Calculated results with some random noise added

approximate hybrid DFT (HSE06) predicts that the zirconium–strontium complex (Zr_Hf–Sr_Hf) in m-hafnium oxide (remark: the host may rearrange around Sr_Hf(0)) has an E_bind for neutral pair from neutral constituents (energy cost of separating the pair) of -0.27 eV.